Estimated by a model fitted to DFT

Formula	Case	Theory	Remark	Charge-state transition level (-2/-3) under the CBM [eV]
monoclinic HfO2	vacancy on the Hf sublattice neighboring a vacancy on the Hf sublattice (V_{Hf}–V_{Hf})	ML-HSE06	shallow levels aren't counted	3.5